Estimated by a model fitted to DFT

zinc-blende SiGe, 1NN complex of Bi on the Si sublattice with substitutional Pd on the Ge site, an ordered alloy | surrogate HSE06 | binding energy of the complex formed via Bi_Si(+1) + Pd_Ge(0) → Bi_Si–Pd_Ge(+1): 0.42 eV
orthorhombic Si2N2O, nearest-neighbour pair of Cu at an interstitial site and one C atom in place of a host N atom | surrogate HSE06 | equilibrium binding energy at mid-gap: 1.64 eV
diamond cubic Si in Fd-3m, complex of gold replacing a silicon atom and a K_Si substitution | surrogate HSE06 | binding energy when E_F lies at the valence band's top: 1.81 eV
hafnon (HfSiO4), Sn substituting for Hf adjacent to Mg at a site normally held by Si | ML-HSE06 | binding energy (attraction positive) for Mg_Si(-2) + Sn_Hf(0) → Mg_Si–Sn_Hf(-2): 0.34 eV
bixbyite In2O3, nearest-neighbor pair of a Ti_In substitution and lanthanum substituting for indium | estimated HSE06 | charge-neutral pair binding energy: 0.18 eV
diamond-cubic Ge, S at a site normally held by Ge and one C atom in an interstitial position on neighbouring sites | surrogate HSE06 | binding energy (positive if they attract) (between neutral defects): 2.15 eV
4H-SiC, 1NN complex of the F interstitial with Mg at a site normally held by Si | ML-predicted HSE06 | binding energy associated with Mg_Si(-2) + F_i(+1) → Mg_Si–F_i(-1): 2.17 eV
rock-salt MgO, In on Mg's site next to Sc on Mg's site | ML-HSE06 | pair binding energy at total charge +2: -0.47 eV
wurtzite GaN, first-neighbour pair formed by one Co atom in an interstitial position and the Na-on-Ga substitution | surrogate HSE06 | binding energy for all-neutral constituents: 5.57 eV
monoclinic Ga2O3, Sc substituting for Ga adjacent to the Be-on-Ga substitution | ML-estimated HSE06 | binding energy (positive if they attract) (between neutral defects): 0.09 eV
wurtzite BeO, 1NN complex of Nb on the Be sublattice with the Zr-on-Be substitution | ML-estimated HSE06 | binding energy (positive if they attract) (between neutral defects): 2.01 eV
α-quartz SiO2 in P3221, interstitial nitrogen beside carbon on the silicon site | surrogate HSE06 | binding energy for all-neutral constituents: 1.27 eV
cubic GaAs, As atom occupying a Ga site paired with Be substituting for Ga | ML-HSE06 | binding energy of the pair in charge state 0: 0.3 eV
In0.5Ga0.5As, with In and Ga in alternate (001) planes (the real alloy is mostly random), single Ta atom replacing Ga paired with Zn occupying one Ga site at nearest-neighbour distance | surrogate HSE06 | neutral binding energy: 0.94 eV
monoclinic ZrO2 in P21/c, nearest-neighbor pair of a Nb_Zr substitution and boron at a zirconium site | surrogate HSE06 | association energy for B_Zr(+2) + Nb_Zr(+1) → B_Zr–Nb_Zr(+3): 0.02 eV
AlAs (aluminum arsenide), Cl replacing As neighboring vanadium in an interstitial position | estimated DFT-HSE06 | binding energy (positive if they attract) (Cl_As(+2) + vanadium_i(+1) → Cl_As–vanadium_i(+3)): -0.47 eV
bulk hexagonal BN, As_N-Mn_i complex | ML-predicted HSE06 | binding energy (positive if they attract) (between neutral defects): 1.25 eV
ZnTe in F-43m, nearest-neighbour pair of a single P atom replacing Te and Ge at a site normally held by Zn | ML-predicted HSE06 | binding energy (positive if they attract) (Fermi level at mid-gap): 0.45 eV
zinc-blende GaP in F-43m, complex of substitutional Mg on the Ga sublattice and a Co atom at an interstitial site | ML-estimated HSE06 | binding energy of the pair in charge state 0: 0.63 eV
2H-WS2 in P63/mmc, nearest-neighbor pair of niobium in place of one tungsten atom and gallium in place of one tungsten atom | estimated HSE06 | fixed-charge binding energy (q = -2): -0.55 eV
hexagonal La2O3, Br on the O site next to a C atom occupying a La site | ML-estimated HSE06 | energy gain upon Br_O(+1) + C_La(+2) → Br_O–C_La(+3): 1.2 eV
monoclinic HfO2, nearest-neighbour configuration of O substituting for Hf and one Hf atom in place of a host O atom | ML-estimated HSE06 | binding energy of the pair in charge state +4: 5.18 eV
tetragonal SrTiO3, single Y atom replacing Sr as a nearest neighbour of an extra Co atom between lattice sites | ML-predicted HSE06 | binding energy (attraction positive) for Y_Sr(+1) + Co_i(+2) → Y_Sr–Co_i(+3): -0.05 eV
cuprite Cu2O, Na on Cu's site next to Zr on Cu's site | ML-predicted HSE06 | binding energy associated with Na_Cu(0) + Zr_Cu(+1) → Na_Cu–Zr_Cu(+1): 0.24 eV
β-Si3N4 in P63/m, extra Cr atom between lattice sites and substitutional Ta on the Si site on neighbouring sites | ML-estimated HSE06 | pair binding energy for a Fermi level at the conduction band's bottom: 0.99 eV
rutile GeO2 in P42/mnm, La in place of one Ge atom next to a Mg_Ge substitution | ML-estimated HSE06 | binding energy (positive if they attract) (La_Ge(+1) + Mg_Ge(0) → La_Ge–Mg_Ge(+1)): 1.87 eV
Hf0.5Zr0.5O2 in hafnia's polar orthorhombic form, with Hf and Zr in alternate (001) planes, Sr occupying one Hf site paired with the W_Hf substitutional defect at nearest-neighbour distance | surrogate HSE06 | stabilization energy of the pair in Sr_Hf(-2) + W_Hf(+1) → Sr_Hf–W_Hf(-1): 0.55 eV
fluorite CaF2, Ti on Ca's site next to a vacancy of Ca | surrogate HSE06 | complex binding energy for total charge +1: 1.25 eV
cubic diamond (C), nearest-neighbor pair of interstitial F and Mg in place of one C atom | surrogate HSE06 | complex binding energy, Mg_C(0) + F_i(-1) → Mg_C–F_i(-1): 2.72 eV
rhombohedral perovskite LaAlO3, Li on La's site next to Lu on Al's site | ML-predicted HSE06 | stabilization energy of the pair in Li_La(-2) + Lu_Al(0) → Li_La–Lu_Al(-2): 0.49 eV
2H-MoS2 in P63/mmc, Se_S substitutional defect next to As on the S sublattice | ML-HSE06 | binding energy (attraction positive) for As_S(-1) + Se_S(0) → As_S–Se_S(-1): -0.07 eV
zinc-blende CdTe in F-43m, complex of C replacing a Te atom and Cl in place of one Te atom | ML-estimated HSE06 | binding energy of the pair in charge state -1: 0.59 eV